About these data: all values are estimated by a machine-learned model of the named method and are neither calculated nor measured. Some random noise has been added.

In the case of the Ta_i defect added to a vacancy decorated with two Sn on adjacent substitutional sites in diamond-cubic Ge (Fd-3m), the interstitial detachment energy (cost of moving the added interstitial far from the cluster, all species neutral) from ML-hybrid DFT (HSE06) is 2.31 eV.
ML-hybrid DFT (HSE06) | a dopant-vacancy complex of composition Se2InV in diamond cubic Si (Fd-3m) | total binding energy (neutral cluster relative to all its separate neutral parts, positive if bound) | 7.5 eV
The ML-hybrid DFT (HSE06) functional places the association energy for neutral defects (positive if bound) for Ga on Si's site next to Pt on Si's site in zinc-blende SiGe (F-43m, an ordered alloy) at 0.1 eV.
Question: For Mg(0001) on Hf-terminated SrHfO3(101) with 3.8 B atoms per square nanometre trapped beneath the film (remark: this method failed a lab check: a work of adhesion's change between two substrates), what is the relaxed interfacial work of separation in ML-r²SCAN+rVV10? Answer: 0.97 J m-2.
